Estimates, from a fitted model

Reminder to self: ML-estimated high-frequency dielectric constant of LiYO1.95S0.05 = 3.16.